{"compound": "AlSb(001) with a TaAl₃ overlayer", "method": "ML-r2SCAN with HSE06 band edges", "remark": "this method failed a lab check", "electron barrier [eV]": 0.9}
{"compound": "InP(001) with a TiRu overlayer", "method": "ML-r2SCAN with HSE06 band edges", "remark": "this method failed a lab check", "electron barrier [eV]": 0.3}